| Formula | Symmetry | Case | Functional | Work function [eV] |
|---|---|---|---|---|
| tetragonal MgInAl2 | P4mm | (001) surface plane | ML-DFT-r2SCAN | 4.04 |
| Cd7Pb2 | R-3m | (01-18) surface | ML-DFT-r2SCAN | 3.96 |
| Al2Zn5CuPd3 | Cmcm | (100) surface | ML-DFT-r2SCAN | 4.59 |
| monoclinic InRhO4 | P21/c | (20-1) surface plane | ML-DFT-r2SCAN | 6.47 |
| monoclinic Mg2Zr3N5 | C2/m | (100) surface plane | ML-DFT-r2SCAN | 2.32 |
| monoclinic Ba2Fe2N3 | P21/c | (10-1) surface plane | ML-DFT-PBEsol | 1.97 |
| Ho2MgSi2 | P4/mbm | (100) surface | ML-DFT-r2SCAN | 3.85 |
| Ba3Pd2 | R-3 | (02-21) surface | ML-r2SCAN+rVV10 | 2.41 |
| Sc2PdAg | Fm-3m | (110) surface | ML-DFT-r2SCAN | 3.59 |
| orthorhombic TiAuSi | Pnma | (001) surface plane | ML-DFT-r2SCAN | 4.60 |
| tetragonal Sc2V2C3 | P4/mmm | (104) surface plane | ML-DFT-r2SCAN | 3.75 |
| Mg2Cu3Ni | R-3m | (21-31) surface | ML-DFT-r2SCAN | 3.95 |